Surrogate-model predictions

crystal & method & remark & result \\
\hline
fcc Cu (100) on rhombohedral CaMgC$_{2}$O$_{6}$ (10$\bar{1}$4) & ML-predicted r2SCAN+rVV10 & this method failed a lab check: work of separation & separation work 0.6 J/m^2 \\
cubic MgRh$_{2}$O$_{4}$ (110) on pyrite-type PtAs$_{2}$ (110) & ML-predicted r2SCAN+rVV10 & - & separation work 2.3 J/m^2 \\
CsCl-type TbZn (100) on monoclinic ScNbO$_{4}$ (010) & ML-predicted r2SCAN+rVV10 & this method failed a lab check: work of separation & separation work 2.3 J/m^2 \\
Cmcm NbB(010) on P-6m2 MoP(0001) & ML-predicted r2SCAN+rVV10 & - & separation work 5.1 J/m^2 \\
hexagonal Tc (10$\bar{1}$0) on cubic YMg (110) & ML-predicted r2SCAN+rVV10 & - & separation work 3.4 J/m^2 \\
bcc Na (110) on orthorhombic Rb$_{2}$S$_{3}$ (010) & ML-predicted r2SCAN+rVV10 & this method failed a lab check: work of separation & separation work 1.1 J/m^2 \\
cubic Pd$_{13}$Te$_{3}$ (111) on orthorhombic VB (010) & ML-predicted r2SCAN+rVV10 & - & separation work 4.5 J/m^2 \\
cubic K$_{2}$Se (111) on cubic SiC$_{2}$N$_{4}$ (111) & ML-predicted r2SCAN+rVV10 & - & separation work 1 J/m^2 \\
Al$_{3}$Sc (111)/N-terminated Ta$_{2}$N (0001) interface & ML-predicted r2SCAN+rVV10 & this method has passed no lab check, and failed one on pairs that react & ideal work of separation (W$_{sep}$) 3.1 J/m^2 \\
orthorhombic BaCeO$_{3}$ (010) on cubic NaCl (100) & ML-predicted r2SCAN+rVV10 & - & separation work 0.5 J/m^2 \\
Pm-3m LiTl(100) on R-3c Cr2O3(10-11) & ML-predicted r2SCAN+rVV10 & this method failed a lab check: work of separation & separation work 2.3 J/m^2 \\
tetragonal ZrS (001) on anti-ThCr2Si2-type Gd$_{2}$BiO$_{2}$ (101) & ML-predicted r2SCAN+rVV10 & - & separation work 0.9 J/m^2 \\
P213 CoSi(110) on P63/mmc Pt2B(0001) & ML-predicted r2SCAN+rVV10 & - & separation work 3.5 J/m^2 \\
hexagonal Hf$_{5}$Ge$_{3}$ (10$\bar{1}$0) on Th3P4-type Th$_{3}$Sb$_{4}$ (110) & ML-predicted r2SCAN+rVV10 & this method failed a lab check: work of separation & separation work 2.4 J/m^2 \\
cubic TaN (100) on bcc V (110) & ML-predicted r2SCAN+rVV10 & - & separation work 4.1 J/m^2 \\
L10 MnPt (001) on tetragonal TaP (001) & ML-predicted r2SCAN+rVV10 & - & separation work 4.6 J/m^2 \\
WC-type ZrTe (10$\bar{1}$0) on hexagonal Nb$_{2}$GaC (0001) & ML-predicted r2SCAN+rVV10 & - & separation work 2.4 J/m^2 \\
Fe (110)/baddeleyite-structured ZrO$_{2}$ ($\bar{1}$11) interface & ML-predicted r2SCAN+rVV10 & this method failed a lab check: a work of adhesion's change between two substrates & ideal work of separation (W$_{sep}$) 1.7 J/m^2 \\
rhombohedral KErS$_{2}$ (0001) on cubic AlAs (110) & ML-predicted r2SCAN+rVV10 & - & separation work 0.2 J/m^2 \\
413 MAX phase AlTi$_{4}$N$_{3}$ (0001) on cubic Nb$_{3}$Sn (110) & ML-predicted r2SCAN+rVV10 & - & separation work 4.1 J/m^2 \\
Pnma PtGe(001) on P-3m1 SrMg2Sb2(10-11) & ML-predicted r2SCAN+rVV10 & this method failed a lab check: work of separation & separation work 1 J/m^2 \\
Pnma SrNbO3(100) on Pbam Ru5Si3(110) & ML-predicted r2SCAN+rVV10 & - & separation work 3.1 J/m^2 \\
rhombohedral SnSb$_{2}$Te$_{4}$ (0001) on tetragonal Sr$_{4}$As$_{2}$O (101) & ML-predicted r2SCAN+rVV10 & - & separation work 0.6 J/m^2 \\
cubic TiNiSn (110) on cubic PtP$_{2}$ (110) & ML-predicted r2SCAN+rVV10 & - & separation work 3.3 J/m^2 \\
B2 VTc (100) on hexagonal VP (10$\bar{1}$0) & ML-predicted r2SCAN+rVV10 & - & separation work 3.9 J/m^2 \\
L21 Co$_{2}$FeAl (111) on hexagonal TaSi$_{2}$ (10$\bar{1}$1) & ML-predicted r2SCAN+rVV10 & - & separation work 4.9 J/m^2 \\
NiAs-type RhTe (10$\bar{1}$0) on tetragonal SnO$_{2}$ (100) & ML-predicted r2SCAN+rVV10 & this method failed a lab check: work of separation & separation work 0.4 J/m^2 \\
B20 PdGa (100) on tetragonal PaAs$_{2}$ (001) & ML-predicted r2SCAN+rVV10 & - & separation work 1.5 J/m^2 \\
fcc Th (100) on tetragonal TiAl (101) & ML-predicted r2SCAN+rVV10 & - & separation work 2.7 J/m^2 \\
P6/mmm AlB2(0001) on Pm-3m SrTiO3(110) & ML-predicted r2SCAN+rVV10 & this method failed a lab check: work of separation & separation work 1.6 J/m^2 \\
tetragonal FePt (001) on orthorhombic NiGe (101) & ML-predicted r2SCAN+rVV10 & - & separation work 4 J/m^2 \\
CsCl-type ThTe (100) on L10 MnPt (101) & ML-predicted r2SCAN+rVV10 & - & separation work 3.3 J/m^2 \\